Machine-learning estimates, not calculations

Compound; Theory; Remark; Work of separation [J/m²]
cubic RhSi(110) grown on C15 ZrW2(110); ML-predicted r2SCAN+rVV10; -; 4.77
Pnma Cr3C(001) on P3221 SiO2(01-11); ML-predicted r2SCAN+rVV10; this method failed a lab check: work of separation; 2.62
cubic GaSb(111)B grown on rhombohedral Sb2TeSe2(0001); ML-predicted r2SCAN+rVV10; -; 0.24
hexagonal InN(11-20) grown on cubic TiPtGe(100); ML-predicted r2SCAN+rVV10; -; 3.18
tetragonal ThOSe(001) grown on rhombohedral RbSmSe2(10-11); ML-predicted r2SCAN+rVV10; -; 0.28
L12 CuAu3(100) grown on tetragonal WB(112); ML-predicted r2SCAN+rVV10; -; 3.1
P63/mmc Cd(10-10) on C2/m Ni3Sn4(001); ML-predicted r2SCAN+rVV10; -; 1.52
hexagonal NiAs(10-11) grown on hexagonal HfB2(11-20); ML-predicted r2SCAN+rVV10; -; 3.24
half-Heusler YNiSb(100) grown on tetragonal Ga2AsP(001) [zincblende (100)]; ML-predicted r2SCAN+rVV10; -; 1.74
Ibam Ti6Ge5(010) on Pm-3m TbMg(110); ML-predicted r2SCAN+rVV10; -; 2.3
rock-salt TbN(100) grown on tetragonal PrSF(001); ML-predicted r2SCAN+rVV10; -; 0.88
B2 HoRh(111) grown on hexagonal VP(10-10); ML-predicted r2SCAN+rVV10; -; 3.22
R-3m B6P(10-11) on R-3 MgPdF6(01-12); ML-predicted r2SCAN+rVV10; -; 2.87
fcc Ni(100) grown on cubic ZrRu(111); ML-predicted r2SCAN+rVV10; -; 4.27
Fm-3m Au(110) on P63/mcm Hf5Al3N(10-11); ML-predicted r2SCAN+rVV10; -; 3.94
Pm-3m SrHg(111) on Pnnm CrB4(100); ML-predicted r2SCAN+rVV10; -; 2.26